Output of a DFT surrogate for possibly hypothetical materials (not simulated directly).

Formula  Symmetry  Theory  SOC-induced conduction-band spin splitting [meV]
monoclinic Cd2Li2O3  P2_1/c, monoclinic  ML-r²SCAN with spin–orbit coupling  0
orthorhombic ClF3Rb2Sr  Immm, orthorhombic  ML-r²SCAN with spin–orbit coupling  0
C18Ga12O6Sn  P-1  ML-r²SCAN with spin–orbit coupling  0
orthorhombic F3ISn2  Cmcm, orthorhombic  ML-r²SCAN with spin–orbit coupling  0
monoclinic BrClIK3  P2_1/m, monoclinic  ML-r²SCAN with spin–orbit coupling  0
monoclinic Ba2BiPb2SbTe  P2_1/m, monoclinic  ML-r²SCAN with spin–orbit coupling  0
rhombohedral CaCs2O6Te2  R-3m, rhombohedral  ML-r²SCAN with spin–orbit coupling  0
Mg6ZnSe2S5  Pmna  ML-r²SCAN with spin–orbit coupling  0
orthorhombic BaLaNbO5  Pna2_1, orthorhombic  ML-r²SCAN with spin–orbit coupling  0
tetragonal AgAsLi2S4  I-4, tetragonal  ML-r²SCAN with spin–orbit coupling  0
tetragonal CaIn2O9PbW  I4_1/amd, tetragonal  ML-r²SCAN with spin–orbit coupling  0
monoclinic AlGaTe3  Cc, monoclinic  ML-r²SCAN with spin–orbit coupling  18